These calculated values have been blurred a little, so none is exact.

The approximate DFT-HSE06 number for the binding energy E_b (neutral pair from neutral constituents, energy released on pairing) of N on O's site next to a vacancy of Mg in MgO (Fm-3m) (remark: N_O–v_Mg can rearrange into a lower defect) is about 2.0 eV.
The binding energy E_b (E_F = E_v + E_g/2, energy released on pairing) obtained with approximate DFT-HSE06 for N on O's site next to Y on Sn's site in α-SnO (P4/nmm) (remark: N_O–Y_Sn(0) has rearranged away from the named sites) is about -0.01 eV.
System: CdBr2 on MoTeS; functional: approximate r2SCAN+rVV10 with HSE06 band edges; barrier height for electrons going from MoTeS to CdBr2: about 0.6 eV.
Note that the approximate DFT-HSE06 metastable charge-state transition level (0/1-) under the CBM for Hf substituting for La in A-lanthanum(III) oxide (remark: a level of Hf_La(0) may be missing) is about 0.53 eV.
Approximate DFT-HSE06 puts the binding energy E_b (neutral pair from neutral constituents, energy released on pairing) for P substituting for Si complexed with an O self-interstitial in α-quartz silicon(IV) oxide at about 4.31 eV.
Going by approximate HSE06 with spin–orbit coupling, the barrier height for holes going from GaSb to Al0.5625Ga0.4375Sb for GaSb/AlGaSb (56.25% Al) (substrate: GaSb(001)) should be about 0.22 eV.
When Ge on Al's site next to Y on Al's site in alpha-Al2O3 (R-3c) is treated with approximate DFT-HSE06, the metastable donor ionization energy (1+/0) is about 2.21 eV.
Entry for a vacant Ga site complexed with a H interstitial in indium gallium zinc oxide (InGaZnO4) (P2/m, #10, alloy in an ordered configuration) (remark: the host may rearrange around v_Ga(0); v_Ga can rearrange into a lower defect): approximate DFT-HSE06 binding energy E_b (E_F = E_v + E_g/2, energy released on pairing) = 2.3 eV.
Within the approximate DFT-r2SCAN approximation, the diffusivity activation energy E_A for vacancy-mediated In diffusion on the W sublattice in bcc wolfram takes the value 4.4 eV.
Turning to the GaAs/Ge(001) heterojunction with Tl replacing an interfacial Ge atom (0.78 × 10¹⁴ atoms per square centimeter), the approximate DFT-r2SCAN impurity energy at the interface relative to the Ge interior amounts to -0.54 eV.
Approximate DFT-r2SCAN segregation energy from bulk GaN for Sc in place of Al or Ga at the interface of AlN on GaN(0001) (2.85×10¹⁴ per cm²): -0.16 eV.
The approximate DFT-HSE06 data give the binding energy E_b (C_O′′ + Ti_Hf′ ⇌ (C_O-Ti_Hf)′′′, energy released on pairing) for C substituting for O complexed with Ti substituting for Hf in hafnium zirconate (HfZrO4) (Pc, #7, alloy in an ordered configuration) (remark: some electrons of C_O–Ti_Hf(-3) may be the host's own) as -0.39 eV.
The binding energy E_b (neutral pair from neutral constituents, energy released on pairing) for Si substituting for La complexed with Y substituting for La in hexagonal lanthanum(III) oxide (P-3m1, #164), according to approximate DFT-HSE06, is about 0.2 eV.
If you need the charge-state transition level (2-/4-) under the CBM for Sr substituting for Hf complexed with Sr substituting for Hf in hafnium zirconate (HfZrO4) (Pc, #7, alloy in an ordered configuration) (remark: Sr_Hf–Sr_Hf(-4) can rearrange into a lower defect), approximate DFT-HSE06 gives 3.8 eV.
The approximate DFT-HSE06 binding energy E_b (neutral pair from neutral constituents, energy released on pairing) for Si on Ga's site next to a vacancy of In in CuAu-I ordered InGaAs2 (P-4m2, an ordered alloy) (remark: Si_Ga–v_In can rearrange into a lower defect; v_In can rearrange into a lower defect) is 0.6 eV.
When an O self-interstitial complexed with an O self-interstitial in c-indium sesquioxide is treated with approximate DFT-HSE06, the charge-state transition level (1+/0) referenced to the VBM is about 0.3 eV.
This section concerns an atom of phosphorus inserted among 1 Ni and 6 Si neighbours in a void of the amorphous Ni0.50Si0.50 contact film on Si (sample no. 3, site no. 2), whose Φ_Bn shift in approximate r2SCAN (VASP, relaxed, force limit: 0.045) is -0.4 eV.
